Approximate values: calculated results with some random noise added.

With exchange and correlation described by approximate HSE06, the binding energy of the complex (positive if bound) for neutral defects for a fluorine–tantalum defect pair (F_{O}–Ta_{Hf}) in ordered Hf₀.₅Zr₀.₅O₂ (Pc, no. 7, ordered arrangement of the alloy atoms) is about 0.92 eV.
The approximate r2SCAN data give the E_m along [1 0 0] for interstitial boron diffusion in orthorhombic NiSi as 0.25 eV.
If you need the valence band offset ΔE_v (positive if lower in InGaP₂) for a Sb₂S₃ (100) [Pnma]/InGaP₂ (100) [P-4m2] [zincblende (110)] junction, approximate r2SCAN+rVV10 with HSE06 band edges gives about -0.97 eV.
For a carbon–antimony defect pair (C_{Si}–Sb_{Si}) in zinc-blende Si₀.₅Ge₀.₅ (ordered arrangement of the alloy atoms) (remark: C_Si–Sb_Si(+1) can rearrange into a lower defect; C_Si(0) can rearrange into a lower defect), we find the approximate HSE06 binding energy of the complex (positive if bound) for neutral defects to be about 0.32 eV.
Q: What is the approximate r2SCAN segregation energy from bulk Si₀.₇₅Ge₀.₂₅ for the Si₀.₇₅Ge₀.₂₅/Si(110) heterostructure with an interfacial Ge or Si atom replaced by N (1.19×10¹⁴ atoms/cm²) (remark: another sort of site lies lower; the alloy is an ordered stand-in)? A: about -0.05 eV.
Approximate r2SCAN+rVV10 with HSE06 band edges puts the valence band offset ΔE_v (positive if lower in SrZnF₄) for Cmce Ta3I7(001) on I41/a SrZnF4(112) at 3.90 eV.
The short answer is that the approximate r2SCAN upper bound for the barrier height of long-range 3-D migration for interstitial zinc diffusion in tetragonal SnO (charge state 0) is 1.0 eV.
Q: What is the approximate HSE06 with spin–orbit coupling segregation energy E_seg from the bulk for a-Ti₀.₅₀Si₀.₅₀/Si contact sample #7 with Si-site S in the film (site #11, neighbors 7 × Ti, 2 × Si)? A: about -2.69 eV.
For reference, the approximate PBE0 E(0/2-) - E_VBM for an aluminum–fluorine defect pair (Al_{Zr}–Fᵢ) in monoclinic ZrO₂ (remark: Al_Zr–F_i(0) can rearrange into a lower defect; Al_Zr–F_i can rearrange into a lower defect) is about 2.84 eV.
For interstitial germanium diffusion in α-quartz SiO₂ (charge state 0) (remark: r2SCAN's barrier changed by +0.38 eV from the smaller supercell to the larger, so it may not be converged in the cell's size; The lowest form's or the saddle's largest moves, in the smaller cell and then in HSE06, add up to over 0.8 Å, so HSE06's value is less sure), we find the approximate r2SCAN upper bound for the barrier height of long-range 3-D migration to be 1.26 eV.
Going by approximate r2SCAN (VASP, relaxed, k points: 4), the ΔΦ_Bn for the boron dopant replacing silicon at site 1 of plane 1, next to 1 Ti, 1 Ge and 3 Si atoms, at the interface between Si₀.₅Ge₀.₅ and amorphous Ti₀.₅₀(Si,Ge)0.50 (sample 1) should be about 0.3 eV.
For interstitial lithium in α-quartz SiO₂ (remark: the host may rearrange around Li_i(-1)), we find the approximate HSE06 E(+/-) - E_VBM to be 6.38 eV.
With approximate r2SCAN+rVV10, the work per unit area to separate the interface into two free surfaces for SrSn₂As₂ (0001) [R-3m]/Cu (111) [Fm-3m] is 1.25 J m-2.
Our approximate HSE06 estimate of the binding energy of the complex (positive if bound) for neutral defects for an aluminum–hydrogen defect pair (Al_{Ga}–Hᵢ) in indium gallium zinc oxide (InGaZnO₄) (P2/m, no. 10, ordered arrangement of the alloy atoms) is 0.49 eV.
